Task: estimate the ML model of a dielectric-dependent hybrid with spin–orbit coupling result for the LaInO₃–KTa₀.₅Sb₀.₅O₃ heterointerface on KTa₀.₅Nb₀.₅O₃(001) (remark: this method failed a lab check).
Answer: electron barrier from the first layer into the second layer -0.55 eV

Q: What does ML-DD-RSH-CAM give for a vacant Se site (Va(Se)) in LaY₂Cu₃TeSe₃S₂ in P2₁2₁2₁, No. 19 (remark: further charges may be stable)?
A: The ε(0/1+) − Ev is 1.02 eV.